Estimates, from a fitted model

For each compound: ML-estimated specific electrical resistance [μΩ cm]; ML-estimated melting point [K]
ZrH1.8816F0.0784 is 45.0, 1476
Co2Hf2SrC2 is 89, 1955
V3Ge2S2 is 198, 1487
CuP is 34.6, 976
Hf2BC is 24.1, 3148
Cr3Sb7 is 125, 1133
HoAl0.76Si1.24 is 34.0, 1709
In0.25Cd0.75 is 8.4, 501
Cr1.37Sn0.63As [P-62m, No. 189] is 224, 1174
Cu6ZnCs3Se8 is 164, 983
Gd6O is 165, 1592
TbFePO [P4/nmm] is 423, 1915
Pt16Ti6Si7 is 332, 1669
TiSi1.2Pt0.8 is 228, 1865
DyRu4B is 73, 2005
Cd3Pd8TeAs6 is 78, 1074
DySeNb is 82, 2085
TbBePt3 is 31.8, 1926
CrTiGe is 168, 1731
Be2Lu3 is 58, 1370
FeEuPO is 526, 1694
Pd1.5Mn0.5Si is 80, 1325
LuTe2 is 41.6, 1612
LaC3 [Pm-3m] is 50, 2035
MoRu8 is 17.5, 2365
Rh2Ag3 [Fm-3m, No. 225] is 12.6, 1441
Co3SmC [Pm-3m, No. 221] is 88, 1576
Mn4ErMg12 is 58, 1027
V6Si7Ni16PtRh2 is 234, 1523
Cs(IrO3)2 is 359, 1344
Co3PrP is 111, 1514
Ni2NbMg3 is 37.9, 1141